- ZnOH·H2O in C2/m: ML-r²SCAN+rVV10 electron effective mass 0.4 electron masses
- CuAsTe(100) slab in C2/m: ML-RPBE adsorption energy of C by RPBE 4.4 eV
- Ba5Sr35Mn8P24(110) slab in P1, from the bulk band edges: ML-HSE ionization energy 2.6 eV
- BiGeAsTe(010) slab in Pca21: ML-r²SCAN ionization energy 4.6 eV
- Y2Se3 (yttrium sesquiselenide) in Fddd, (010)-oriented surface: an ML model of the study of adsorption in HSE06+D4 (starting from r²SCAN's structures) adsorption energy of O by HSE06+D4 1.1 eV
- LaSc2Mg(112) slab in P4mm: ML-r²SCAN adsorption energy of H by r2SCAN -1.1 eV
- Mg2CdZnSe4 in I-42m: ML-r²SCAN predicted band gap 2.3 eV
- Sr2TeBr2 in R-3m: ML-r²SCAN+rVV10 electron effective mass 0.6 electron masses
- c-BN(110)–VCoSi interface: ML-r²SCAN with HSE06 band edges (remark: this method failed a lab check) electron barrier 3.0 eV
- amorphous Sr–Si–Y–O (17.2 at.% Sr, 12.3 at.% Si, 11.5 at.% Y and 59 at.% O): an ML model of a learned potential density 4.2 g/cm³
- KTa0.5Nb0.5O3–K0.5Ag0.5Nb0.75Sb0.25O3 heterointerface, coherently strained to (001)-oriented Sr0.5Ca0.5ZrO3: an ML model of a dielectric-dependent hybrid+SOC (remark: this method failed a lab check) hole barrier from the first layer into the second 0.0 eV
- Sc3Ir2Al4 in C2/m: ML-r²SCAN shear modulus 63 GPa